Machine-learning estimates, not calculations

1. cubic indium phosphide (F-43m), nearest-neighbor Cu_i–Sn_In pair: ML-estimated HSE06 binding energy E_b for Fermi energy at the valence band edge (positive means attraction) -0.32 eV